Properties predicted by machine learning for materials that may not exist (not first-principles results)

According to ML-DFT-HSE06, CuLi$_2$S$_4$V (No. 121) has an electronic permittivity of 5.64. At the ML-r²SCAN+U+rVV10 and HSE06 level, VCl2 (P-3m1) shows an electronic permittivity of 3.33. At the ML-r²SCAN and r²SCAN+rVV10 level, Cs$_3$O$_{10}$Rb$_2$Rh$_5$ (No. 14) shows an electronic permittivity of 5.53. According to ML-DFT-r2SCAN, BiCs$_6$Cu$_3$Na$_3$P$_6$Sc$_3$ (No. 14) has an electronic permittivity by r2SCAN of 6.55. At the ML-DFT-r2SCAN level, O$_4$SeSiSm$_2$ (No. 107) shows an electronic permittivity by r2SCAN of 4.83. At the ML-DFT-r2SCAN level, NaLiGa2S4 (R-3) shows an electronic permittivity by r2SCAN of 4.23. At the ML-DFT-HSE06 level, Ba$_2$BiO$_6$Sc (No. 225) shows an electronic permittivity of 4.37. At the ML-DFT-r2SCAN level, InGaAl2Sb4 (I-42m) shows an electronic permittivity by r2SCAN of 12.2. At the ML-DFT-r2SCAN level, AlNNi$_2$O$_2$ (No. 36) shows an electronic permittivity of 5.73. According to ML-DFT-r2SCAN, AsAuO$_4$ (No. 15) has an electronic permittivity of 3.84. At the ML-DFT-r2SCAN level, CdO$_3$Po (No. 161) shows an electronic permittivity of 5.37. According to ML-DFT-HSE06, CuO$_8$W$_2$Y (No. 2) has an electronic permittivity of 4.46. At the ML-DFT-HSE06 level, F$_6$OSr$_4$ (No. 186) shows an electronic permittivity of 2.26. According to ML-DFT-HSE06, Ag$_5$BiHgSr$_9$Te$_{13}$ (No. 85) has an electronic permittivity of 8.2. According to ML-DFT-HSE06, MnHfF7 (Pnma) has an electronic permittivity of 2.37. At the ML-DFT-r2SCAN level, Al$_3$F$_{18}$KSi$_2$ (No. 164) shows an electronic permittivity of 1.86. According to ML-DFT-r2SCAN, Ba$_2$O$_3$Pb (No. 70) has an electronic permittivity of 4.60. According to ML-DFT-r2SCAN, Ba$_2$Cd$_2$S$_9$Si$_3$Te (No. 40) has an electronic permittivity of 4.92. According to ML-DFT-r2SCAN, Na5Tm4Si4O16F (I-4) has an electronic permittivity of 2.95. At the ML-DFT-r2SCAN level, Cd$_2$MgTe$_5$Zn$_2$ (No. 5) shows an electronic permittivity by r2SCAN of 6.99. At the ML-DFT-HSE06 level, AlBaGe$_5$N$_7$O$_2$ (No. 1) shows an electronic permittivity of 4.10. According to ML-DFT-r2SCAN, AgNaSe$_4$SiSr (No. 4) has an electronic permittivity by r2SCAN of 5.57. At the ML-DFT-HSE06 level, Hg3SbS4I (P63mc) shows an electronic permittivity of 6.79. At the ML-DFT-HSE06 level, Cl$_9$Cs$_3$Sb$_2$ (No. 164) shows an electronic permittivity of 3.42. At the ML-DFT-r2SCAN level, Na$_3$O$_4$V (No. 218) shows an electronic permittivity of 2.55. According to ML-DFT-HSE06, C10H9BrO2 (Cmcm) has an electronic permittivity of 2.90. According to ML-r²SCAN and r²SCAN+rVV10, S$_2$SrZn (No. 29) has an electronic permittivity of 5.02. According to ML-HSE06, on the structure from r²SCAN+rVV10, ZnAlTeN (P3m1) has an electronic permittivity in HSE06 of 6.74. At the ML-DFT-r2SCAN level, O$_2$Se$_2$TiZr (No. 5) shows an electronic permittivity of 10.0. According to ML-DFT-HSE06, B$_6$F$_{24}$LaY (No. 1) has an electronic permittivity of 1.86. According to ML-DFT-r2SCAN, GeO$_8$Zr$_3$ (No. 2) has an electronic permittivity by r2SCAN of 4.64. According to ML-DFT-r2SCAN, Ho2ZnO4 (C2/m) has an electronic permittivity of 3.86.